Calculated results with some random noise added

* monoclinic hafnium zirconium oxide HfZrO4 (space group Pc), complex of yttrium replacing zirconium and yttrium replacing zirconium, an ordered alloy: approximate hybrid DFT (HSE06) association energy for Y(Zr) (q = -1) + Y(Zr) (q = -1) ⇌ (Y(Zr)-Y(Zr)) (q = -2) (> 0 is attractive) -0.18 eV
* monoclinic HfO2, complex of tin replacing hafnium and tin replacing hafnium: approximate hybrid DFT (HSE06) (remark: some electrons of Sn_Hf–Sn_Hf(-4) may be the host's own; the host may rearrange around Sn_Hf–Sn_Hf(-4)) association energy for Sn(Hf) (q = -2) + Sn(Hf) (q = -2) ⇌ (Sn(Hf)-Sn(Hf)) (q = -4) (> 0 is attractive) -0.5 eV
* gallium nitride GaN, complex of zinc replacing gallium and calcium replacing gallium: approximate hybrid DFT (HSE06) (remark: the host may rearrange around Ca_Ga–Zn_Ga(+1)) transition level (+/-) below Ec 2.49 eV
* alpha-Al2O3 (space group R-3c), complex of an aluminum vacancy defect and chlorine replacing oxygen: approximate hybrid DFT (HSE06) (remark: Cl_O–v_Al can rearrange into a lower defect; v_Al can rearrange into a lower defect) association energy for Cl(O) (q = +1) + Vac(Al) (q = -3) ⇌ (Cl(O)-Vac(Al)) (q = -2) (> 0 is attractive) 3.07 eV